formula & symmetry & method & result \\
\hline
Ag1 Hg1 In1 Se3 & Cm & ML-r²SCAN and r²SCAN+rVV10 & electronic polarizability α$_{e}$ 29.7 Å³ per formula unit \\
Ni2 S4 Sr1 & P2$_{1}$/m & ML-r2SCAN meta-GGA & rate of change of the band gap with pressure -2 meV/GPa \\
Ge1 Pr1 S1 & P2$_{1}$ & ML-r2SCAN meta-GGA & ε$_{2}$^inter(5 eV) 9.0 \\
Ca3 In2 Y1 & Pmc2$_{1}$ & ML-r2SCAN meta-GGA & plasmonic figure of merit −ε′/ε″ at 633 nm 0.32 \\
Au9 Ni16 Y2 & Immm & ML-r2SCAN meta-GGA & reflectance at 450 nm 54.2 % \\
Au3CuGa12 & P4/mmm & ML-r2SCAN meta-GGA & mean imaginary dielectric constant ε₂ due to interband transitions at wavelengths of 800 to 2500 nm 72.3 \\
F6 Li2 Mo1 & P4$_{2}$/mnm & ML-HSE06 hybrid DFT & below-gap reflectance 0.0424 \\
SrPd$_{5}$(10$\bar{1}$0) [P6/mmm] on top of Ba$_{3}$SiO$_{5}$(112) [I4/mcm] & - & ML-r²SCAN+rVV10 & smallest cross-interface atomic separation 2.16 angstrom \\